Machine-learning estimates, not calculations

Crystal  Case  Functional  Remark  Transition level above valence band (+2/+1) [eV]
monoclinic HfO2  defect pair of interstitial fluorine and interstitial beryllium  ML-estimated hybrid DFT (HSE06)  shallow levels aren't counted  0.58